Estimates for ideal, clean interfaces

formula	theory	remark	W_sep [J/m²]
film of CoGe2(110) (Cmce) on WC(10-10) (P-6m2)	ML-estimated r2SCAN+rVV10	-	3.6
film of V(100) (Im-3m) on NbAu2(10-11) (P6/mmm)	ML-estimated r2SCAN+rVV10	-	3.7
film of Mn2Au(103) (I4/mmm) on ZrRu(110) (Pm-3m)	ML-estimated r2SCAN+rVV10	-	3.4
film of VN(100) (Fm-3m) on ZrRh3(111) (Pm-3m)	ML-estimated r2SCAN+rVV10	-	2.6
film of ScS(100) (Fm-3m) on KI(100) (Fm-3m)	ML-estimated r2SCAN+rVV10	this method failed a lab check: work of separation	0.2
film of BeO2H2(011) (P2_12_12_1) on GaP(100) (F-43m)	ML-estimated r2SCAN+rVV10	-	0.5
film of YB6(111) (Pm-3m) on ScPd3(111) (Pm-3m)	ML-estimated r2SCAN+rVV10	-	3.8
film of NiS(10-11) (R3m) on Pd(100) (Fm-3m)	ML-estimated r2SCAN+rVV10	-	2.6
film of MoO2(001) (P4_2/mnm) on GdTaO4(11-1) (P2/c)	ML-estimated r2SCAN+rVV10	this method failed a lab check: work of separation	1.8
film of Co(0001) (P6_3/mmc) on Al4CO4(110) (Cmc2_1)	ML-estimated r2SCAN+rVV10	this method failed a lab check: work of separation	0.9
film of ZrSi2(001) (Cmcm) on K2HgO2(001) (I4/mmm)	ML-estimated r2SCAN+rVV10	this method failed a lab check: work of separation	0.4
film of Ti(0001) (P6_3/mmc) on AlF3(01-12) (R-3c)	ML-estimated r2SCAN+rVV10	this method failed a lab check: work of separation	1.3
Fm-3m ScSe(100) on P21/c SrNb2O6(010)	ML-estimated r2SCAN+rVV10	this method failed a lab check: work of separation	1.1
film of MgAg(111) (Pm-3m) on CuBr(111)A (F-43m)	ML-estimated r2SCAN+rVV10	this method failed a lab check: work of separation	1.3
film of Cd(0001) (P6_3/mmc) on BeS(111)B (F-43m)	ML-estimated r2SCAN+rVV10	this method failed a lab check: work of separation	0.6
film of TiSi2(010) (Cmcm) on BaO(100) (Fm-3m)	ML-estimated r2SCAN+rVV10	this method failed a lab check: work of separation	1.1
diamond-type C(111) covered by In(101)	ML-estimated r2SCAN+rVV10	this method failed its lab check	0.5
Pd(111) on Ti2N(110) (anti-rutile structure)	ML-estimated r2SCAN+rVV10	this method has passed no lab check, and failed one on pairs that react	4.3
film of ScNiBi(110) (F-43m) on GaO2H(100) (Pnma)	ML-estimated r2SCAN+rVV10	-	0.7
film of Zn(0001) (P6_3/mmc) on SiO2(001) (P4_12_12)	ML-estimated r2SCAN+rVV10	this method failed a lab check: work of separation	1.1
film of BaMoO3(111) (Pm-3m) on YPd3(111) (Pm-3m)	ML-estimated r2SCAN+rVV10	-	3.3
I4/mcm Ta2B(001) on Pm-3m ScPd3(100)	ML-estimated r2SCAN+rVV10	-	4.8
P63/mmc Ru(0001) on Cmcm La3TaO7(110)	ML-estimated r2SCAN+rVV10	this method failed a lab check: work of separation	1.1
Cmcm KCuO2(010) on R-3c GaF3(11-20)	ML-estimated r2SCAN+rVV10	-	0.4
film of W(111) (Im-3m) on NiSb(10-10) (P6_3/mmc)	ML-estimated r2SCAN+rVV10	-	3.1
film of Ag(111) (Fm-3m) on Co(10-10) (P6_3/mmc)	ML-estimated r2SCAN+rVV10	-	2.7
film of Ag2F(01-11) (P-3m1) on CuCl(110) (F-43m)	ML-estimated r2SCAN+rVV10	this method failed a lab check: work of separation	0.7
film of PdHg(110) (P4/mmm) on PrMg2(110) (Fd-3m)	ML-estimated r2SCAN+rVV10	-	2.4
film of Sc2C(01-11) (P-3m1) on TaMoN(001) (P4/nmm)	ML-estimated r2SCAN+rVV10	-	2.6
film of RhTe(10-10) (P6_3/mmc) on PtGe(101) (Pnma)	ML-estimated r2SCAN+rVV10	-	1.5
film of Ir3Si(001) (I4/mcm) on AlGa3N4(010) (Cm) [wurtzite (11-20)]	ML-estimated r2SCAN+rVV10	this method failed a lab check: work of separation	3.1
film of Mo3Ga(110) (Pm-3n) on CdBr2(0001) (P6_3mc)	ML-estimated r2SCAN+rVV10	this method failed a lab check: work of separation	1